| Formula | Symmetry | Case | Functional | Remark | Result |
|---|---|---|---|---|---|
| orthorhombic HgMg3Se4 (010) | Pmn21, orthorhombic | - | ML-r²SCAN | - | IP 6.37 eV |
| a-(SiO2)0.936(Al2O3)0.032(La2O3)0.032 | - | - | ML-HSE | a learned potential made the glass | estimated band gap including tail states 6.02 eV |
| tetragonal YPt2Si2 (001) | P4/nmm, tetragonal | - | ML-BEEF-vdW, on RPBE's structures | - | E_ads(C) from BEEF-vdW 2.56 eV |
| triclinic Ca16Y24Zn2Ge10Rh3 | P-1, triclinic | - | ML-r²SCAN | - | estimated electronic band gap 0.00 eV |
| Y4GaCAl | Cmcm | (010) surface | ML-r²SCAN | - | WF 2.97 eV |
| BaWO4(112) (I41/a) deposited on AlGa3N4(010) (Cm) [wurtzite (11-20)], fit 2 | - | - | ML-r2SCAN+rVV10 with HSE06 band edges | - | valence band step from AlGa3N4 to BaWO4 -2.06 eV |
| BiOI monolayer contacted by Fe(110) | - | - | ML-r2SCAN+rVV10 with HSE06 band edges | this method failed a lab check | Schottky barrier height for electrons -0.60 eV |
| rhombohedral SrBi2Te4 | R-3m, rhombohedral | - | ML-r2SCAN+rVV10 | - | hole eff. mass 0.59 m_e |
| Al0.375In0.625P/AlSb heterostructure on a (001) InP substrate | - | - | ML-HSE06 + spin-orbit coupling | this method failed a lab check | valence band step from AlSb to In0.625Al0.375P -0.96 eV |
| NiGa deposited on Si(111), with H segregation | - | - | ML-r2SCAN with HSE06 band edges | this method failed a lab check | Schottky barrier height for electrons 0.55 eV |
| monoclinic Mg2In5BiS12 | C2/m, monoclinic | - | ML-r2SCAN+rVV10 | without LO-TO splitting | highest Γ-point phonon frequency 355 1/cm |
| amorphous SiO2/HfO2 with an oxide layer of 50% Sn and 50% Ti, at 10.9×10¹⁴ cations/cm² | - | - | ML-r²SCAN | a learned potential made the glass; this method failed a lab check; the HfO2 is largely crystalline | threshold voltage shift -0.115 V |